tetragonal VIr$_3$Pt$_2$ (P4/mmm, No. 123) was studied in ML-r²SCAN, where its bulk elastic modulus equals 316 GPa.
Within ML-r²SCAN, monoclinic Mg$_8$Ir$_2$Zn (C2/m, No. 12) is found to have a bulk elastic modulus of 64 GPa.
Within ML-r²SCAN, tetragonal Bi$_6$Ti$_3$RuO$_{18}$ (P-42m, No. 111) is found to have a bulk elastic modulus of 105 GPa.
Within ML-r²SCAN, orthorhombic ErIrGe (Pnma, No. 62) is found to have a bulk elastic modulus of 154 GPa.